Estimates, from a fitted model

For each compound: ML-estimated transverse sound speed [km/s]; ML-estimated highest zone-center phonon frequency [cm⁻¹]; ML-estimated bulk modulus [GPa]; ML-estimated characteristic Debye temperature [K]
Mo2AlN: 3.8 601 216 478
KRb2Zn2H5C4O14: 2.3 2617 32.8 327
V8N7: 5.1 438 269 754
CrTe2Tl: 1.6 205 36.9 160
Ge26H16: 2.2 1489 25.3 264
LaTi2: 1.9 226 59 211